Note: every value here is a machine-learned estimate of the named method's result; none was calculated or measured. Some random noise has been added.

In this work, the defect-defect binding energy for the Cl-on-O substitution with a single As atom replacing O as its nearest neighbour in rutile SnO2 (remark: all defects neutral) at the ML-predicted HSE06 level is 1.30 eV.
Q: What is the ML-predicted HSE06 binding energy (drop in energy from two distant neutral defects to one neutral pair) for the nearest-neighbour configuration of the Zr vacancy and Fe at an interstitial site in Hf0.5Zr0.5O2 in hafnia's polar orthorhombic form, with Hf and Zr in alternate (001) planes? A: 8.9 eV.
Checked the ML-predicted r2SCAN interface segregation energy (lowest-energy interface site minus semiconductor bulk site) for a substitutional P atom at the plane of contact between CuAl and Si(001) (remark: an idealized interface) and got about -1.3 eV.
Density functional theory with ML-predicted HSE06 puts the defect-defect binding energy for a single Al interstitial in the first coordination shell of one vanadium atom in place of a host Ga atom in InGaZnO4 (P2/m) (remark: all defects neutral) at -0.84 eV.
What does ML-predicted HSE06 give for the pair binding energy of the Pt interstitial directly beside the Zr_i defect in Si (remark: all defects neutral)? 1.4 eV.
For one Cl atom in an interstitial position at the interface of Si(111) with an overlayer of NbO (remark: an idealized interface), the dopant segregation energy (best interface site relative to the semiconductor interior, negative if the interface is preferred) expected from ML-predicted r2SCAN is about -3.34 eV.
Evaluating the segregation energy per dopant atom for a single N atom replacing Si placed at the ZrH (relaxed from COD 1540981)-on-Si(110) interface (remark: an idealized interface) with ML-predicted r2SCAN gives -3.02 eV.
If ML-predicted HSE06 is used for a single Ru atom replacing Si and interstitial H in adjacent positions in the SiGe (F-43m) lattice, the resulting binding energy (drop in energy from two distant neutral defects to one neutral pair) is about 1.87 eV.
